Estimated by a model fitted to DFT

{"compound": "ordered Hf0.5Zr0.5O2", "space_group": "Pc", "system": "Ta–S complex (Ta_{Hf}–S_{O}), an ordered alloy", "method": "estimated HSE06", "pair binding energy (neutral pair from neutral constituents, energy released on pairing) [eV]": 0.42}
{"compound": "α-Al2O3", "system": "Be–In complex (Be_{i}–In_{Al})", "method": "surrogate HSE06", "pair binding energy ((In_{Al}–Be_{i}) (q = -1) formed from In_{Al} (q = -1) + Be_{i} (q = 0), energy released on pairing) [eV]": 1.15}
{"compound": "InGaZnO4", "space_group": "P2/m", "system": "Li–Ti complex (Li_{i}–Ti_{Zn}), an ordered alloy", "method": "ML-estimated HSE06", "pair binding energy (neutral pair from neutral constituents, energy released on pairing) [eV]": -0.68}
{"compound": "monoclinic HfO2", "space_group": "P2_1/c", "system": "O–Mg complex (O_{i}–Mg_{Hf})", "method": "surrogate HSE06", "pair binding energy (neutral pair from neutral constituents, energy released on pairing) [eV]": 1.41}
{"compound": "wurtzite GaN", "space_group": "P6_3mc", "system": "Y–Al complex (Y_{Ga}–Al_{Ga})", "method": "estimated HSE06", "pair binding energy (Fermi level at the conduction band minimum, energy released on pairing) [eV]": 0.03}
{"compound": "diamond cubic Si", "system": "Zr–Pd complex (Zr_{Si}–Pd_{Si})", "method": "estimated HSE06", "pair binding energy ((Pd_{Si}–Zr_{Si}) (q = +2) formed from Pd_{Si} (q = +2) + Zr_{Si} (q = 0), energy released on pairing) [eV]": 0.55}
{"compound": "rutile SnO2", "space_group": "P42/mnm", "system": "As on O's site next to Sb on Sn's site", "method": "ML-estimated HSE06", "pair binding energy ((As_{O}–Sb_{Sn}) (q = 0) formed from As_{O} (q = -1) + Sb_{Sn} (q = +1), energy released on pairing) [eV]": 0.78}
{"compound": "monoclinic Ga2O3", "system": "Mo–C complex (Mo_{Ga}–C_{Ga})", "method": "ML-HSE06", "pair binding energy ((C_{Ga}–Mo_{Ga}) (q = +3) formed from C_{Ga} (q = +1) + Mo_{Ga} (q = +2), energy released on pairing) [eV]": 0.04}
{"compound": "low quartz (SiO2)", "system": "vacancy–B complex (V_{Si}–B_{Si})", "method": "ML-predicted HSE06", "pair binding energy (Fermi level at the valence band maximum, energy released on pairing) [eV]": 2.02}
{"compound": "4H-SiC", "space_group": "P6_3mc", "system": "F–B complex (F_{C}–B_{C})", "method": "estimated HSE06", "pair binding energy (Fermi level at the valence band maximum, energy released on pairing) [eV]": 0.9}
{"compound": "rutile (TiO2)", "system": "Sr–S complex (Sr_{Ti}–S_{O})", "method": "surrogate HSE06", "pair binding energy ((S_{O}–Sr_{Ti}) (q = +4) formed from S_{O} (q = +6) + Sr_{Ti} (q = -2), energy released on pairing) [eV]": 1.2}
{"compound": "β-Si3N4", "system": "Sr–Al complex (Sr_{Si}–Al_{Si})", "method": "surrogate HSE06", "pair binding energy ((Al_{Si}–Sr_{Si}) (q = 0) formed from Al_{Si} (q = -1) + Sr_{Si} (q = +1), energy released on pairing) [eV]": 0.86}
{"compound": "diamond-cubic Ge", "space_group": "Fd-3m", "system": "Na–F complex (Na_{i}–F_{i})", "method": "ML-predicted HSE06", "pair binding energy (neutral pair from neutral constituents, energy released on pairing) [eV]": 1.28}
{"compound": "monoclinic ZrO2", "system": "complex formed by interstitial vanadium and Ca replacing Zr", "method": "surrogate HSE06", "pair binding energy ((Ca_{Zr}–vanadium_{i}) (q = -1) formed from Ca_{Zr} (q = -2) + vanadium_{i} (q = +1), energy released on pairing) [eV]": 0.81}
{"compound": "wurtzite AlN", "space_group": "P6_3mc", "system": "Li–Li complex (Li_{i}–Li_{Al})", "method": "ML-predicted HSE06", "pair binding energy (Fermi level at the conduction band minimum, energy released on pairing) [eV]": 1.85}
{"compound": "diamond (C)", "system": "Pd–O complex (Pd_{C}–O_{C})", "method": "ML-estimated HSE06", "pair binding energy ((O_{C}–Pd_{C}) (q = -2) formed from O_{C} (q = -1) + Pd_{C} (q = -1), energy released on pairing) [eV]": 4.39}
{"compound": "zinc-blende InP", "system": "La–La complex (La_{In}–La_{In})", "method": "ML-predicted HSE06", "pair binding energy (Fermi level in the middle of the gap, energy released on pairing) [eV]": -0.07}
{"compound": "zinc-blende GaAs", "space_group": "F-43m", "system": "Ta on Ga's site next to a vacancy of Ga", "method": "ML-predicted HSE06", "pair binding energy (neutral pair from neutral constituents, energy released on pairing) [eV]": 2.21}
{"compound": "zinc-blende Si0.5Ge0.5", "system": "N–Ag complex (N_{Si}–Ag_{Ge}), an ordered alloy", "method": "ML-HSE06", "pair binding energy (Fermi level in the middle of the gap, energy released on pairing) [eV]": 1.53}
{"compound": "rutile GeO2", "system": "Fe–vacancy complex (Fe_{i}–V_{O})", "method": "estimated HSE06", "pair binding energy ((V_{O}–Fe_{i}) (q = +4) formed from V_{O} (q = +2) + Fe_{i} (q = +2), energy released on pairing) [eV]": -0.92}